Furthermore, Al0.51Ga0.49P exhibits an ML-estimated band gap of 2.5 electronvolts. Furthermore, GaAs0.97P0.03 (F-43m) exhibits an ML-estimated band gap of 1.6 electronvolts. Furthermore, Na6As4S9 exhibits an ML-estimated band gap of 2.2 electronvolts. Furthermore, LiBrO3 exhibits an ML-estimated band gap of 5.9 electronvolts. Furthermore, Ba0.9Pb0.1SbO2I exhibits an ML-estimated band gap of 2.3 electronvolts. Furthermore, NaLaTe2 exhibits an ML-estimated band gap of 3.2 electronvolts. Furthermore, Mg2P2(SeO5)3 exhibits an ML-estimated band gap of 4.8 electronvolts. Furthermore, K2MgSiS4 exhibits an ML-estimated band gap of 4.3 electronvolts.